compound	theory	remark	work of adhesion (W_ad) [J/m²]
bilayer of PNbS4	ML-r2SCAN+rVV10	this method failed a lab check	0.26